Surrogate-model predictions

Calculations on P6/mmm YGa2(11-20) on P-3m1 Ge2Sb2Te5(0001) with ML-estimated r2SCAN+rVV10 (remark: this method failed a lab check: work of separation) yield an ideal work of separation of 0.99 J m⁻².
Calculations on Pm-3m NbIr3(110) on Fm-3m Rb2S(110) with ML-estimated r2SCAN+rVV10 (remark: this method failed a lab check: work of separation) yield an ideal work of separation of 1.52 J m⁻².